Surrogate-model predictions for possibly hypothetical materials (not simulated directly):

the strontium magnesium zirconium sulfide Sr2MgZrS5 (space group Cmc21, No. 36) was studied in ML-r2SCAN and PBEsol+U, where its optical dielectric constant equals 6.19.